# Learned estimates of DFT results for known or invented materials

formula	space group	case	functional	remark	result
amorphous Si0.6As0.4O2.2 on GaN	-	-	ML-r2SCAN with hybrid band edges	a learned potential made the glass; this method failed a lab check	conduction band offset (Si0.6As0.4O2.2 relative to GaN) 2.58 eV
YRh5 on InP(110)	-	-	ML-r2SCAN with HSE06 band edges	this method failed a lab check	Schottky barrier to the conduction band 0.29 eV
rhombohedral F6 Lu1 V1	R-3, #148	-	ML-r2SCAN+U and HSE06	-	static k value 6.07
trigonal K3 O8 V3(0001)	P-3m1, #164	-	ML-r²SCAN	-	γ_surf 0.42 J/m2
bcc W(110) with an orthorhombic Cr3C2(001) overlayer, fit 4	-	-	ML-r2SCAN+rVV10	this method failed a lab check	work of separation 5.85 J/m2
monoclinic hafnium carbide(110)	C2/m, #12	-	ML-r²SCAN	-	γ_surf 3.06 J/m2
Gd3UTe6	Pca21	-	ML-r²SCAN	-	formation energy from the elements -1.54 eV/atom
a-SiO2/a-HfO2 interface with Be–Sr oxide interlayer (cation ratio 75:25)	-	-	ML-r²SCAN	a learned potential made the glass; this method failed a lab check; the HfO2 is largely crystalline	threshold-voltage change (ΔVTH) -0.315 V
monoclinic boron disulfide	P21/c, #14	S-site Cl	ML-HSE06	further charges may be stable	(+1/0) thermodynamic transition level above the valence band edge 0.94 eV
Hf8FeCN5	P1	Hf and Fe on each other's sites, charge: 0	ML-r²SCAN	-	defect formation energy E_form of a closely spaced antisite pair 2.93 eV
In5Cu4Hf10N20	C2/m	(001) surface	ML-r²SCAN	-	work function φ 5.12 eV
tetragonal K2 La3 Mg3 Nd3 Se13	I4mm, #107	-	ML-r2SCAN+rVV10	without LO-TO splitting	highest phonon wavenumber at q = 0 (without LO–TO splitting) 292 cm^-1
CsMg4Si2Sb3As4	P1	(10-2) surface, from the bulk band edges	ML-r2SCAN+rVV10	-	valence band maximum below the vacuum level 4.49 eV
hexagonal Bi1 Ge3 Mo2 Nb3(21-30)	P63/mcm, #193	-	ML-r²SCAN	-	work function φ 4.39 eV
Ni	P63/mmc	dilute Hf solute	ML-r²SCAN	-	heat of solution ΔH_sol from the pure element -1.05 eV
MgB2 on Si(001), with segregated Pt	-	-	ML-r2SCAN with HSE06 band edges	this method failed a lab check	Schottky barrier to the conduction band 0.50 eV
tetragonal La1 N5 Zr4(110)	I4/m, #87	-	ML-RPBE	-	ΔE_H (RPBE) -0.38 eV
cubic Cd1 Rh2 Sn1	Fm-3m, #225	-	ML-r²SCAN	-	estimated bandgap energy 0.00 eV
amorphous Al71Se24Y5 oxide	-	-	an ML model of a learned potential	-	density ρ 3.39 g/cm3
hexagonal Au2 Cu1 Ga3 Y3	P-62m, #189	-	ML-r²SCAN	-	G 47.8 GPa
cubic Cr1 O16 Ti15	Im-3m, #229	-	ML-GGA-PBEsol	-	estimated bandgap energy 0.00 eV
hexagonal S1 Sn2	P63/mmc, #194	-	ML-r²SCAN	without LO-TO splitting	highest phonon wavenumber at q = 0 (without LO–TO splitting) 231 cm^-1
triclinic B1 Ga1 Na2 O4	P-1, #2	vacancy-mediated Ga self-diffusion, ion charge: 2, path: the easiest	ML-HSE06 on a learned potential's paths	-	Em 1.26 eV
monoclinic Ag1 Sc1 Se4 Sr2	P2/m, #10	-	ML-HSE06	-	estimated bandgap energy 1.43 eV
triclinic Ga3 In2 Ta1 Te3	P1, #1	-	ML-HSE06	-	estimated bandgap energy 0.03 eV
VPd2 on Ge(001)	-	-	ML-r2SCAN with HSE06 band edges	this method failed a lab check	Schottky barrier to the conduction band 0.63 eV
cubic Ba2 Ge1 Hf1 O6(110)	Fm-3m, #225	-	ML-r²SCAN	-	γ_surf 1.29 J/m2
orthorhombic Ca1 In1 Mg1 Sn1	Pmmm, #47	-	ML-r²SCAN	-	G 27.3 GPa
glassy Al2O3-HfO2 (42.5 mol% HfO2, balance Al2O3)	-	-	an ML model of a learned potential	-	density ρ 4.16 g/cm3
triclinic Ca4 Cu1 Eu6 O14 Tc2(110)	P1, #1	-	ML-r²SCAN	-	work function φ 2.36 eV
NaAg5In2Ge2O10	C2/m	Ag on Ge's site	ML-r2SCAN with HSE06 band edges	further charges may be stable	(0/-1) thermodynamic transition level above the valence band edge 1.14 eV
monoclinic ordered Si0.25Sn0.75C	Pc, #7	-	ML-r2SCAN+rVV10	-	B0 154 GPa